These calculated values have been blurred a little, so none is exact

approximate HSE06 predicts that the Sr_Hf-Ti_Hf pair in monoclinic HfO2 (space group P21/c) (remark: the host may rearrange around Sr_Hf–Ti_Hf(0); the host may rearrange around Sr_Hf(0)) has a reaction energy gain for Sr_Hf(0) + Ti_Hf(0) → Sr_Hf–Ti_Hf(0) of 0.99 eV.
approximate HSE06 predicts that an oxygen vacancy beside a silicon atom occupying an aluminum site in theta-Al2O3 has a binding energy of the -1 complex of 1.2 eV.